{"formula": "TbNiSb", "sg": "P6_3/mmc", "xc": "ML-r²SCAN", "absorptive part of the interband relative permittivity at 1.25 eV": 21.4}
{"formula": "Co7Ga2", "sg": "P-3m1", "xc": "ML-r²SCAN", "absorptive part of the interband relative permittivity at 1.25 eV": 25.0}
{"formula": "In4CuNi4Ag4Pt3", "sg": "F-43m", "xc": "ML-r²SCAN", "absorptive part of the interband relative permittivity at 1.25 eV": 16.0}
{"formula": "Ca5NiSb4", "sg": "P4/mmm", "xc": "ML-r²SCAN", "absorptive part of the interband relative permittivity at 1.25 eV": 10.4}
{"formula": "TiW5Si2", "sg": "P-4m2", "xc": "ML-r²SCAN", "absorptive part of the interband relative permittivity at 1.25 eV": 31.8}
{"formula": "ScTi5In6", "sg": "Immm", "xc": "ML-r²SCAN", "absorptive part of the interband relative permittivity at 1.25 eV": 25.0}
{"formula": "Sr2Pd3P", "sg": "R-3m", "xc": "ML-r²SCAN", "absorptive part of the interband relative permittivity at 1.25 eV": 19.0}
{"formula": "Si2Au4Sn", "sg": "C2/m", "xc": "ML-r²SCAN", "absorptive part of the interband relative permittivity at 1.25 eV": 35.5}
{"formula": "Ti6Ni2N", "sg": "C2/m", "xc": "ML-r²SCAN", "absorptive part of the interband relative permittivity at 1.25 eV": 32.6}
{"formula": "LaBa", "sg": "Pmmn", "xc": "ML-r²SCAN+rVV10", "absorptive part of the interband relative permittivity at 1.25 eV": 28.6}
{"formula": "Sc2CuRu5Si2", "sg": "P4/mbm", "xc": "ML-r²SCAN", "absorptive part of the interband relative permittivity at 1.25 eV": 28.8}
{"formula": "TaCo12Ge3", "sg": "P4/mmm", "xc": "ML-r²SCAN", "absorptive part of the interband relative permittivity at 1.25 eV": 38.6}
{"formula": "Mg2Rh3Zn", "sg": "Cmmm", "xc": "ML-r²SCAN", "absorptive part of the interband relative permittivity at 1.25 eV": 9.6}
{"formula": "PrTi3GaGe3Os6", "sg": "Cm", "xc": "ML-r²SCAN", "absorptive part of the interband relative permittivity at 1.25 eV": 18.9}
{"formula": "La12Sn8As6Se4S9", "sg": "R-3m", "xc": "ML-r²SCAN+rVV10", "absorptive part of the interband relative permittivity at 1.25 eV": 4.68}
{"formula": "MgAuZn3", "sg": "P2_1/m", "xc": "ML-r²SCAN", "absorptive part of the interband relative permittivity at 1.25 eV": 43.6}